Estimates, from a fitted model

The ML-estimated thermal conductivity associated with MgAl6Ge3C2 is 5.8 W m⁻¹ K⁻¹.